compound; symmetry; system; functional; remark; result
MnGe2P4; #4; (100) slab; ML-r²SCAN; -; ionisation energy 5.22 eV
a-HfBON (20.8 at.% Hf, 20.8 at.% B, 29.2 at.% O and 29.2 at.% N); -; -; ML-r²SCAN+rVV10; a learned potential made the glass; formation energy -2.20 eV/atom
Pd (110)/ML SnS contact; -; -; ML-r²SCAN+rVV10 with HSE06 band edges; this method failed a lab check; φ_Bn 0.95 eV
Cu (111) on a MgSiN2 (100) substrate; -; -; ML-r²SCAN+rVV10; this method failed a lab check; interfacial work of separation 1.88 J m⁻²
Pd8Sn9; #166; neutral Sn monovacancy, tin-rich environment; ML-r²SCAN+rVV10; -; defect formation enthalpy ΔH_f 1.33 eV
Hg2MgS3; #1; -; ML-HSE; -; ΔH_f -0.68 eV/atom
PdNiIn2; #123; (110) slab; ML-r²SCAN; -; surface formation energy 0.95 J m⁻²
a-Ge-Se-As-Te (25 at.% Se, 20 at.% As and 19 at.% Te, balance Ge); -; -; an ML model of a learned potential; -; mass per unit volume 4.83 g/cm3
YBi3O6; #2; -; ML-r²SCAN+U; -; m_h* 2.77 m_0
interface of PbSnO3 with BaxPb1−xZrO3 (x = 0.5) on SrZr0.25Ti0.75O3(001); -; -; an ML model of a dielectric-dependent hybrid+SOC; this method failed a lab check; ΔE_c (Ba0.5Pb0.5ZrO3 relative to PbSnO3) 1.10 eV
SnTaO3N; #2; -; ML-r²SCAN; -; r2SCAN-calculated ε_inf 5.56
Ag2Al2SeO3; #5; antisite Se on the Al sublattice; ML-r²SCAN with HSE06 band edges; further charges may be stable; charge-state transition level (0/+1) referenced to the VBM 1.06 eV
Mg4Au5Ga; #123; (113) slab; ML-r²SCAN; -; r²SCAN adsorption energy of H2O -0.73 eV
bilayer NbCoSe4; -; -; ML-r²SCAN+rVV10; this method failed a lab check; work of adhesion 0.357 J m⁻²
MoS2 (0001) (P63/mmc)/Mn2Au (110) (I4/mmm) stack; -; -; ML-r²SCAN+rVV10; this method failed a lab check; interfacial work of separation 0.93 J m⁻²
largely disordered Lu on amorphous ZrO2 with 4.5 O/nm² between them; -; -; ML-r²SCAN; a learned potential made the glass; rigid work of separation 5.44 J m⁻²
CaSnO3 (010) (Pnma) on a BN (100) (F-43m) substrate; -; -; ML-r²SCAN+rVV10 with HSE06 band edges; -; ΔE_v (CaSnO3 relative to BN) -2.03 eV
SrGa4O7 (100) (C2/c) on a Si (110) (Fd-3m) substrate, fit 2; -; -; ML-r²SCAN+rVV10 with HSE06 band edges; -; ΔE_v (SrGa4O7 relative to Si) -2.83 eV
CrV4Te8; P63/mmc; (10-10) surface; ML-RPBE; -; *CH3 adsorption energy ΔE from RPBE 0.66 eV
K2C2; #71; -; ML-r²SCAN; -; m_h* 5.0 m_0
BaSr2Cu2; #127; (001) slab; ML-r²SCAN; -; work function φ 2.50 eV
Na2Sn2I3F3; #146; (10-14) slab; ML-r²SCAN+rVV10; -; surface formation energy 0.23 J m⁻²
Immm CsO(011) on Fm-3m CaO(100); -; -; ML-r²SCAN+rVV10 with HSE06 band edges; -; ΔE_v (CsO relative to CaO) 2.70 eV
Ba2ZnSi; Amm2; -; ML-r²SCAN; -; plasma frequency 1.38 eV